compound; space group; method; remark; result
P4/nmm TaMoN(001)/Cmcm Pd₃S(001); -; ML-r2SCAN+rVV10; this method failed a lab check; interface separation energy 2.26 J m⁻²
RuAl(110) in contact with zircon-structured YVO₄(110); -; ML-r2SCAN+rVV10 with HSE06 band edges; -; barrier height Φ_Bn 0.40 eV
K4Cr8GaBi3O32; R3m; ML-HSE; -; estimated band-gap energy 3.46 eV
Ca2Ag2SbP; P-6m2; ML-HSE; -; estimated band-gap energy 0.17 eV